Q: What does ML-r²SCAN give for ScZr7C8 [Fm-3m]?
A: The phonon-limited resistivity at 300 K is 14 μΩ cm.

Task: estimate the ML-r²SCAN result for Sc6Ni2Ag [Immm].
Answer: phonon-limited resistivity at 300 K 203 μΩ cm

Q: What does ML-PBEsol give for Sc₂Ni₂AgSb₂As₂ [#65]?
A: The phonon-limited resistivity at 300 K is 33 μΩ cm.

Q: What does ML-r²SCAN give for SbAu₄ [#87]?
A: The phonon-limited resistivity at 300 K is 20 μΩ cm.

Task: estimate the ML-r²SCAN result for HfCo₆W₅ [#123].
Answer: phonon-limited resistivity at 300 K 24 μΩ cm

Task: estimate the ML-r²SCAN result for Zr2W2C3 [C2/m].
Answer: phonon-limited resistivity at 300 K 28 μΩ cm

Q: What does ML-PBEsol + SOC give for LaGaBiSb [#20]?
A: The phonon-limited resistivity at 300 K is 44 μΩ cm.

Task: estimate the ML-r²SCAN result for Ti₂Pd₃Ag₃ [#194].
Answer: phonon-limited resistivity at 300 K 41 μΩ cm

Task: estimate the ML-r²SCAN result for Mg₃Sc₄AgPd₄ [#25].
Answer: phonon-limited resistivity at 300 K 30 μΩ cm

Q: What does ML-r²SCAN give for Sc19In5Pd9 [P-6m2]?
A: The phonon-limited resistivity at 300 K is 151 μΩ cm.

Task: estimate the ML-r²SCAN result for Ba5Y3Ga8Ag3Au2 [P-3m1].
Answer: phonon-limited resistivity at 300 K 101 μΩ cm

Q: What does ML-r²SCAN give for HfFe2SiC [Cmcm]?
A: The phonon-limited resistivity at 300 K is 46 μΩ cm.

Q: What does ML-r²SCAN give for ScZr2Zn2 [Fm-3m]?
A: The phonon-limited resistivity at 300 K is 76 μΩ cm.

Task: estimate the ML-PBEsol result for Cr₁₈Bi₃AsC₁₄ [#187].
Answer: phonon-limited resistivity at 300 K 52 μΩ cm

Q: What does ML-PBEsol give for Ta₁₅BPd₅Rh₁₂ [#115]?
A: The phonon-limited resistivity at 300 K is 57 μΩ cm.

Q: What does ML-r²SCAN give for Tl₅Te₃ [#140]?
A: The phonon-limited resistivity at 300 K is 124 μΩ cm.

Task: estimate the ML-PBEsol + SOC result for Ba₅Al₅Sn [#38].
Answer: phonon-limited resistivity at 300 K 125 μΩ cm

Q: What does ML-r²SCAN give for Ni2BZn [P4/mmm]?
A: The phonon-limited resistivity at 300 K is 15 μΩ cm.

Task: estimate the ML-r²SCAN result for FePtGa [#194].
Answer: phonon-limited resistivity at 300 K 20 μΩ cm

Task: estimate the ML-r²SCAN result for Hf₂ZnSi [#11].
Answer: phonon-limited resistivity at 300 K 26 μΩ cm

Task: estimate the ML-r²SCAN result for Ba₈O₇ [#191].
Answer: phonon-limited resistivity at 300 K 96 μΩ cm

Q: What does ML-r²SCAN give for HgTi₃N₂ [#164]?
A: The phonon-limited resistivity at 300 K is 43 μΩ cm.

Q: What does ML-r²SCAN give for ScRu₄Sn₃ [#139]?
A: The phonon-limited resistivity at 300 K is 6 μΩ cm.

Task: estimate the ML-r²SCAN result for CuCr₄S₈ [#216].
Answer: phonon-limited resistivity at 300 K 114 μΩ cm